TaZn6Zr (P4/mmm) / ML-r²SCAN / C_abs/V of a small sphere in water (400–700 nm): 15.3 μm²/μm³
Ge3IrTe8 (C2/m) / ML-r²SCAN+rVV10 / N(E_F) including spin-orbit coupling: 0.356 per eV per atom
AcBiCrO12V3 (R3m) / ML-r²SCAN+U shifted to the HSE06 gap / ordinary-ray index of refraction at a wavelength of 589 nm: 2.24
Ca6Ga9Ge3Ir4Pd2 (Pm) / ML-r²SCAN / T_vis of a 10 nm film: 30.1 %